Estimates for ideal, clean interfaces

Calculations on cubic C(100)/cubic SrSe(100) with ML-r²SCAN+rVV10 yield a work of separation of 0.94 J/m².